ML estimates for possibly hypothetical materials (not calculations).

| Compound | Space group | Theory | Effective mass of the hole polaron [mₑ] |
|---|---|---|---|
| InB$_{3}$N$_{4}$ | Cm | ML-r²SCAN | 1.78 |